Surrogate-model predictions

[ML-estimated r²SCAN+rVV10] rhombohedral Sb(0001) covered by W(110) (Im-3m): separation work = 1.9 J m-2
[ML-estimated r²SCAN+rVV10] monoclinic Cu2SiS3(010) covered by rhombohedral RbTbS2(10-14): separation work = 0.6 J m-2
[ML-estimated r²SCAN+rVV10] cubic Ca(110) covered by tetragonal Mo2N(001): separation work = 1.8 J m-2
[ML-estimated r²SCAN+rVV10] cubic CaF2(110) covered by cubic CsHgF3(110): separation work = 0.7 J m-2
[ML-estimated r²SCAN+rVV10] hexagonal Zr2N2S(0001) covered by cubic NaI(100): separation work = 0.3 J m-2
[ML-estimated r²SCAN+rVV10] cubic Nb3Au(100) covered by cubic Li(110): separation work = 2.1 J m-2
[ML-estimated r²SCAN+rVV10] P63/mmc Ti2InN(10-10) on P42/mnm SnO2(100) (remark: this method failed a lab check: work of separation): separation work = 2.4 J m-2
[ML-estimated r²SCAN+rVV10] cubic Pd(100) covered by TiSi2(010) (Fddd): separation work = 4.2 J m-2
[ML-estimated r²SCAN+rVV10] tetragonal InGaAs2(112) [zincblende (110)] covered by trigonal Ge3N4(10-10): separation work = 1.6 J m-2
[ML-estimated r²SCAN+rVV10] GaSe(0001) (P63/mmc) covered by cubic V3Ge(100) (remark: this method failed a lab check: work of separation): separation work = 1.3 J m-2
[ML-estimated r²SCAN+rVV10] BaO(001) with a CuAu(101) overlayer (remark: this method failed a lab check: a work of adhesion's change between two substrates): ideal work of separation (W_sep) = 0.9 J m-2
[ML-estimated r²SCAN+rVV10] cubic ZnAl2O4(100) covered by orthorhombic CrB4(100) (remark: this method failed a lab check: work of separation): separation work = 3.7 J m-2
[ML-estimated r²SCAN+rVV10] P63/mmc Lu(0001) on Cmcm Y3Ge4(001): separation work = 2.4 J m-2
[ML-estimated r²SCAN+rVV10] tetragonal ZnGeP2(101) covered by rhombohedral CsICl2(01-12): separation work = 0.6 J m-2
[ML-estimated r²SCAN+rVV10] I4/mcm Ir3Si(001) on P4132 Ta3Al2C(100): separation work = 6.1 J m-2
[ML-estimated r²SCAN+rVV10] monoclinic NiPS3(001) covered by trigonal GeO2(10-10): separation work = 0.6 J m-2
[ML-estimated r²SCAN+rVV10] tetragonal Ta3B2(100) covered by orthorhombic Hf3AlN(010): separation work = 4.9 J m-2
[ML-estimated r²SCAN+rVV10] rhombohedral NiS(02-21) covered by cubic BaMoO3(110): separation work = 1.3 J m-2
[ML-estimated r²SCAN+rVV10] cubic Ir(110) covered by tetragonal Mo2B(001): separation work = 6.1 J m-2
[ML-estimated r²SCAN+rVV10] Cmcm ZrSi(111) on I4/mmm In(001): separation work = 1.5 J m-2
[ML-estimated r²SCAN+rVV10] Pm-3m Ni3Si(110) on P3121 GeO2(10-11) (remark: this method failed a lab check: work of separation): separation work = 2.5 J m-2
[ML-estimated r²SCAN+rVV10] P63/mmc Ti(10-11) on F-43m ThNiSn(110) (remark: this method failed a lab check: work of separation): separation work = 2.9 J m-2
[ML-estimated r²SCAN+rVV10] hexagonal K3Sb(10-10) covered by trigonal Mg3Nb6O11(0001): separation work = 1.1 J m-2
[ML-estimated r²SCAN+rVV10] rhombohedral Ni3C(11-23) covered by orthorhombic MoGe2(101): separation work = 3.5 J m-2
[ML-estimated r²SCAN+rVV10] cubic Pt(100) covered by tetragonal Zr2Ni(101): separation work = 6.1 J m-2
[ML-estimated r²SCAN+rVV10] P-3m1 Co2AlSi2(11-20) on P4/mcc NbTe4(110): separation work = 1.2 J m-2
[ML-estimated r²SCAN+rVV10] NiAl(110) on SnO2-ended BaSnO3(001) (cubic perovskite structure) (remark: this method failed a lab check: a work of adhesion's change between two substrates): ideal work of separation (W_sep) = 2.2 J m-2
[ML-estimated r²SCAN+rVV10] hexagonal BeO(11-20) covered by monoclinic MoO2(010) (remark: this method failed a lab check: work of separation): separation work = 0.4 J m-2
[ML-estimated r²SCAN+rVV10] cubic PbF2(111) covered by cubic PaIr3(111) (remark: this method failed a lab check: work of separation): separation work = 1.5 J m-2
[ML-estimated r²SCAN+rVV10] cubic Co2FeSi(110) covered by hexagonal Hf5Al3N(10-10): separation work = 4 J m-2
[ML-estimated r²SCAN+rVV10] rhombohedral GaGeTe(0001) covered by monoclinic Ni3Sn4(001) (remark: this method failed a lab check: work of separation): separation work = 0.4 J m-2
[ML-estimated r²SCAN+rVV10] rhombohedral RbTmS2(10-14) covered by cubic NiAl(110) (remark: this method failed a lab check: work of separation): separation work = 1 J m-2